Estimates, from a fitted model

For each compound: ML-estimated linear thermal expansion coefficient [10⁻⁶ K⁻¹]; ML-estimated heat conductivity [W/m·K]; ML-estimated formation enthalpy [eV/at.]; ML-estimated volume per atom [Å³ per atom]; ML-estimated melting temperature [K]
La2MgO6S = 13 2.63 -3.0 12.79 1778
RbGd(MoO4)2 = 15 2.42 -2.5 16.10 1349
Mn0.9Ca0.1O = 13 3.58 -2.1 11.45 1822
Li0.05Na0.95V2O5 = 15 2.90 -2.5 12.27 1205
GdV0.95Ti0.05O4 = 4.6 7.3 -3.2 13.74 1965
Cs3O14V5 = 17 1.54 -2.4 17.51 1041
PdCl4 = 26 3.26 -0.41 24.2 386
GeLa3 = 11 7.2 -0.56 30.9 1502
Ta2.75Te1.25 = 10 7.1 -0.26 21.0 2114
TaC0.799N0.141 = 7.2 37.9 -0.78 11.09 3642
Ta2MnV2O11 = 1.2 2.50 -2.7 14.07 1620
Al2Br2O6PbW = 10 1.36 -2.3 18.89 1317
Ba2O21Te2V6 = 11 1.41 -2.3 14.59 1097
GdNbO6Sr2 = 8 2.25 -3.4 14.25 2462
OP2Si2 = 6.0 11.2 -1.0 18.23 1530
orthorhombic Ba0.8Cu0.2SeO4 [#62] = 15 1.93 -1.7 15.82 1087
Fe2N0.1272O0.5088C0.204 = 13 4.83 -0.39 10.66 1331
Mn3PN = 14 8.4 -0.50 11.17 1474
monoclinic LuMo2NaO8 [#15] = 12 2.79 -2.5 12.70 1378
SrCu(SiO3)2 = 8 3.29 -2.8 12.89 1628
Cr0.26V0.74 [Im-3m] = 8 39.5 -0.03 13.27 1981
MnNa2NiO4 = 13 4.51 -1.8 10.25 1540
C2Cl3O7Pr3 = 16 1.75 -2.8 15.28 1405
Ag2.75Ga0.25 = 20 138 -0.01 16.91 1059
Br18IRb7Te3 = 40 0.374 -1.2 35.7 882
Cd2Ce = 17 12.9 -0.35 25.9 1211
Ba3O4 = 16 1.31 -2.6 19.54 1590
Zn0.6Pd0.4 = 15 92 -0.52 14.66 1219
tetragonal BaTa3.84Nb0.16O6 [#123] = 7.7 16.7 -2.6 13.09 2306
Lu0.72Sm0.28PO4 = 6.4 5.3 -3.4 11.96 1871
Pd3S2Zn2 = 14 11.8 -0.58 16.23 1178
LaNi13 = 12 39.2 -0.12 12.41 1608